Properties predicted by machine learning for materials that may not exist (not calculations)

| compound | symmetry | theory | ρ × λ (best axis) [×10⁻¹⁶ Ω m²] |
|---|---|---|---|
| Y2BaO2 | I4/mmm | ML-r²SCAN+rVV10 | 33.9 |
| Au2TiScCa | I-4m2 | ML-DFT-r2SCAN | 18.9 |
| ZnBa6Ge | I4/mmm | ML-DFT-r2SCAN | 39.7 |
| Ni4La | I4/mmm | ML-DFT-r2SCAN | 13.7 |
| FeTiSc2 | Cmcm | ML-DFT-r2SCAN | 18.3 |
| CuIr2Y2 | R-3c | ML-DFT-r2SCAN | 15.3 |
| AuAs4 | P21/c | ML-DFT-r2SCAN | 22.1 |
| Cu5Ag2MgSi2 | P21/m | ML-DFT-r2SCAN | 11.9 |